These calculated values have been blurred a little, so none is exact

hexagonal La2O3, complex of N at an O site and Zr in place of one La atom | approximate HSE06 (remark: the host may rearrange around N_O–Zr_La(+5); N_O–Zr_La(+5) may not be converged) | location of ε(+5/+3) above the valence band edge 1.37 eV
β-Ga2O3, Li on Ga's site next to Zr on Ga's site | approximate HSE06 | binding energy in the neutral charge state 3.11 eV
α-Al2O3, C on O's site next to Cl on O's site | approximate HSE06 (remark: the host may rearrange around C_O–Cl_O(+3)) | fixed-charge binding energy for C_O(+2) + Cl_O(+1) → C_O–Cl_O(+3) 0.23 eV
HfZrO4 (Pc), Si on the Hf site paired with a W_Hf substitution, an ordered alloy | approximate HSE06 | energy of the +1/0 transition above the valence band top 3.61 eV